Machine-learning estimates for possibly hypothetical materials:

LiCrTeO6 (Cc) | ML-r2SCAN and HSE06 | static dielectric constant 16.3
Rb₂AgSb₃O₉ (C2/c, monoclinic) | ML-r²SCAN | static dielectric constant 10.5